ML estimates (not calculations)

CH7ClCuN2O6 [Pnma, No. 62] / ML-r2SCAN+rVV10 shifted to the HSE06 gap / estimated onset above band gap: 0.093 eV
MoCuScF6 [P-1, No. 2] / ML-r2SCAN shifted to the HSE06 gap / estimated onset above band gap: 0.131 eV
Tl2PaSbO6 [C2/c, No. 15] / ML-r2SCAN shifted to the HSE06 gap / estimated onset above band gap: 0.382 eV
Rb2KLaF6 [P21/c, No. 14] / ML-r2SCAN shifted to the HSE06 gap / estimated onset above band gap: 0.222 eV
Rb3CaCl5 [P4/mbm] / ML-r2SCAN+rVV10 shifted to the HSE06 gap / estimated onset above band gap: 0.159 eV
C16H19PdS2 [P-1, No. 2] / ML-r2SCAN+rVV10 shifted to the HSE06 gap / estimated onset above band gap: 0.090 eV
CaGaGeH [P3m1, No. 156] / ML-r2SCAN shifted to the HSE06 gap / estimated onset above band gap: 0.731 eV
Al2ZnGa4Sn2Br20 [C2/m, No. 12] / ML-r2SCAN+rVV10 shifted to the HSE06 gap / estimated onset above band gap: 0.137 eV
Ca9La2Y2Ga2Sb12 [R3c, No. 161] / ML-r2SCAN+rVV10 shifted to the HSE06 gap / estimated onset above band gap: 0.427 eV
BaCa2WN4 [Pbca] / ML-r2SCAN shifted to the HSE06 gap / estimated onset above band gap: 0.090 eV
Tb3Ce3Mg2Mo4S12 [P21/c, No. 14] / ML-r2SCAN+rVV10 shifted to the HSE06 gap (remark: 4f levels left out) / estimated onset above band gap: 0.202 eV
BaLaOP [Pmc21, No. 26] / ML-r2SCAN shifted to the HSE06 gap / estimated onset above band gap: 0.136 eV